* Rh$_{2}$Ge/Ga$_{2}$AsSb(001) Schottky junction: ML-r2SCAN γ$_{int}$ 0.50 J m-2
* Mo$_{3}$Si/GaN(000$\bar{1}$) Schottky junction: ML-r2SCAN γ$_{int}$ 1.76 J m-2
* HfSi/GaN(000$\bar{1}$) Schottky junction: ML-r2SCAN γ$_{int}$ 0.47 J m-2
* HfRh/GaN(10$\bar{1}$0) Schottky junction: ML-r2SCAN γ$_{int}$ -0.08 J m-2